# Learned estimates of DFT results for materials that may not exist (not first-principles results)

At the ML-r2SCAN meta-GGA level, Ca2Y4In3Ga3Au8 in P2/m, monoclinic shows an imaginary dielectric function ε2 (interband only) at 1.25 eV of 27.

At the ML-r2SCAN meta-GGA level, Ag7Ga in Fm-3m, cubic shows an imaginary dielectric function ε2 (interband only) at 1.25 eV of 20.

At the ML-r2SCAN meta-GGA level, Y5Ir2As in I4/mcm, tetragonal shows an imaginary dielectric function ε2 (interband only) at 1.25 eV of 25.

At the ML-r2SCAN+rVV10 level, NaSn2S3 in Immm, orthorhombic shows an imaginary dielectric function ε2 (interband only) at 1.25 eV of 2.4.

At the ML-r2SCAN meta-GGA level, Fe5CuGa4 in P4/mmm, tetragonal shows an imaginary dielectric function ε2 (interband only) at 1.25 eV of 29.

According to ML-r2SCAN meta-GGA, Sc2Au3Si2 in Pbam has an imaginary dielectric function ε2 (interband only) at 1.25 eV of 24.

At the ML-r2SCAN meta-GGA level, HoRu2Pd2 in I4/mmm, tetragonal shows an imaginary dielectric function ε2 (interband only) at 1.25 eV of 43.

At the ML-r2SCAN+U level, FeMn7O12 in Im-3 shows an imaginary dielectric function ε2 (interband only) at 1.25 eV of 5.1.

At the ML-r2SCAN meta-GGA level, RhAgSb2 in P-3m1, trigonal shows an imaginary dielectric function ε2 (interband only) at 1.25 eV of 29.

According to ML-r2SCAN meta-GGA, CaNi2Al9 in P6/mmm, hexagonal has an imaginary dielectric function ε2 (interband only) at 1.25 eV of 33.

At the ML-r2SCAN meta-GGA level, LaRh6Sn3Ca in P-6m2, hexagonal shows an imaginary dielectric function ε2 (interband only) at 1.25 eV of 33.

According to ML-r2SCAN meta-GGA, CrPt2Cu in P4/mmm, tetragonal has an imaginary dielectric function ε2 (interband only) at 1.25 eV of 36.

According to ML-r2SCAN meta-GGA, ZrRh9Bi2 in P4/mmm, tetragonal has an imaginary dielectric function ε2 (interband only) at 1.25 eV of 51.

At the ML-r2SCAN meta-GGA level, Pd4In3Sn in Im-3m, cubic shows an imaginary dielectric function ε2 (interband only) at 1.25 eV of 12.

At the ML-r2SCAN meta-GGA level, Pd3Bi in Immm, orthorhombic shows an imaginary dielectric function ε2 (interband only) at 1.25 eV of 30.

At the ML-r2SCAN meta-GGA level, Sr3Mg5InSi4Rh10 in Cmmm shows an imaginary dielectric function ε2 (interband only) at 1.25 eV of 26.